Estimates for ideal, clean interfaces

Pna21 BeSiN2(100) on C2/m AlNbO4(20-1); surrogate r²SCAN+rVV10; separation work: 1.06 J/m^2
film of NbBO4(100) [I4_1/amd] on hafnium disulfide (0001) [P-3m1]; surrogate r²SCAN+rVV10; separation work: 0.27 J/m^2
film of palladium silicide (11-21) [P-62m] on Sr3P2O8(0001) [R-3m]; surrogate r²SCAN+rVV10 (remark: this method failed a lab check: work of separation); separation work: 0.74 J/m^2
film of niobium phosphide (101) [I4_1md] on PtCoO2(11-20) [R-3m]; surrogate r²SCAN+rVV10; separation work: 2.79 J/m^2
film of barium metasilicate (001) [P2_12_12_1] on silver(III) oxide (010) [Fdd2]; surrogate r²SCAN+rVV10; separation work: 1.26 J/m^2
film of tungsten(110) [Im-3m] on SrSn(111) [Cmcm]; surrogate r²SCAN+rVV10; separation work: 2.44 J/m^2
film of Pd3Sn(100) [Pm-3m] on sodium(110) [Im-3m]; surrogate r²SCAN+rVV10; separation work: 1.72 J/m^2
film of Mo2GaC(0001) [P6_3/mmc] on dizirconium silicide (101) [I4/mcm]; surrogate r²SCAN+rVV10; separation work: 4.34 J/m^2
film of thallium chloride (100) [Pm-3m] on antimony trisulfide (100) [Pnma]; surrogate r²SCAN+rVV10; separation work: 0.21 J/m^2
film of BaPd(111) [Cmcm] on CaMg2As2(0001) [P-3m1]; surrogate r²SCAN+rVV10 (remark: this method failed a lab check: work of separation); separation work: 1.01 J/m^2
P63/mmc MoTe2(0001) on P4/nmm AcOCl(001); surrogate r²SCAN+rVV10; separation work: 0.23 J/m^2
film of nickel ditelluride (0001) [P-3m1] on nickel phosphorus trisulfide (001) [C2/m]; surrogate r²SCAN+rVV10 (remark: this method failed a lab check: work of separation); separation work: 0.31 J/m^2
film of calcium(111) [Fm-3m] on Nb3Si2(110) [P4/mbm]; surrogate r²SCAN+rVV10; separation work: 2.32 J/m^2
Pm-3n W(100) on I-42m NiSi3P4(102); surrogate r²SCAN+rVV10 (remark: this method failed a lab check: work of separation); separation work: 3.78 J/m^2
R-3m As(0001) on Pnma GeSe(100); surrogate r²SCAN+rVV10 (remark: this method failed a lab check: work of separation); separation work: 0.35 J/m^2
I4/mmm CaO2(001) on R-3 Y6WO12(01-12); surrogate r²SCAN+rVV10; separation work: 1.03 J/m^2
film of copper diselenide (101) [Pnnm] on Cu2CdSiTe4(001) [I-42m]; surrogate r²SCAN+rVV10 (remark: this method failed a lab check: work of separation); separation work: 0.52 J/m^2
film of Cr5B3(001) [I4/mcm] on Sr2ZnN2(001) [I4/mmm]; surrogate r²SCAN+rVV10 (remark: this method failed a lab check: work of separation); separation work: 3.27 J/m^2
film of BiTi8O7(010) [Cmmm] on AgCu2PS4(010) [Pmn2_1]; surrogate r²SCAN+rVV10 (remark: this method failed a lab check: work of separation); separation work: 1.12 J/m^2
tin(100)–sodium tantalate (120) interface; surrogate r²SCAN+rVV10 (remark: this method failed a lab check: a work of adhesion's change between two substrates); ideal work of separation (W_sep): 0.45 J/m^2
strontium(001)–palladium silicide (10−11) interface; surrogate r²SCAN+rVV10 (remark: this method has passed no lab check, and failed one on pairs that react); ideal work of separation (W_sep): 2.04 J/m^2
film of TmMg(110) [Pm-3m] on SrPd2(110) [Fd-3m]; surrogate r²SCAN+rVV10; separation work: 2.86 J/m^2
film of AlInP2(100) [P-4m2] [zincblende (110)] on gallium nitride (110) [F-43m]; surrogate r²SCAN+rVV10; separation work: 1.85 J/m^2
film of tantalum disilicide (10-11) [P6_422] on ruthenium monosilicide (100) [P2_13]; surrogate r²SCAN+rVV10 (remark: this method failed a lab check: work of separation); separation work: 3.51 J/m^2
film of lanthanum oxide (0001) [P-3m1] on tin telluride (111) [Fm-3m]; surrogate r²SCAN+rVV10; separation work: 0.33 J/m^2
film of ZrMo2(111) [Fd-3m] on Pt5Se4(001) [P2_1/c]; surrogate r²SCAN+rVV10; separation work: 3.31 J/m^2
film of pentamolybdenum trisilicide (110) [I4/mcm] on tantalum dioxide (100) [P4_2/mnm]; surrogate r²SCAN+rVV10; separation work: 2.07 J/m^2
film of silicon ditelluride (01-11) [P-3m1] on copper(II) sulfide (0001) [P6_3/mmc]; surrogate r²SCAN+rVV10; separation work: 0.87 J/m^2
film of cobalt(0001) [P6_3/mmc] on SmRh(111) [Pm-3m]; surrogate r²SCAN+rVV10; separation work: 3.26 J/m^2
P63/mmc Cr2AlC(0001) on C2/m CoGe(110); surrogate r²SCAN+rVV10; separation work: 4.43 J/m^2
film of titanium monoselenide (10-10) [P6_3/mmc] on copper gallium diselenide (101) [I-42d]; surrogate r²SCAN+rVV10 (remark: this method failed a lab check: work of separation); separation work: 0.62 J/m^2
film of tantalum disulfide (0001) [P6_3/mmc] on terbium(0001) [P6_3/mmc]; surrogate r²SCAN+rVV10; separation work: 3.13 J/m^2